| formula | space group | functional | estimated energy difference ΔE (absorption onset minus band gap) [eV] |
|---|---|---|---|
| MnGeO₂ | P1 | ML-r²SCAN+U shifted to the HSE06 gap | 0.238 |
| MnCrO(PO₄) | C2/c | ML-r²SCAN+U shifted to the HSE06 gap | 0.128 |
| NiSbVO₆ | P3̄1c | ML-r²SCAN+U shifted to the HSE06 gap | 0.122 |
| Sr₂AlRuO₆ | C2/m | ML-r²SCAN shifted to the HSE06 gap | 0.524 |
| NpOCl₄ | I4/m | ML-r²SCAN+rVV10 shifted to the HSE06 gap | 0.229 |
| NiCdO₂(OH) | Cmc2₁ | ML-r²SCAN+U shifted to the HSE06 gap | 0.255 |
| SrCdVBr6 | P312 | ML-r²SCAN+U+rVV10 shifted to the HSE06 gap | 0.606 |
| Sc4Ge3Se12 | R3c | ML-r²SCAN shifted to the HSE06 gap | 0.132 |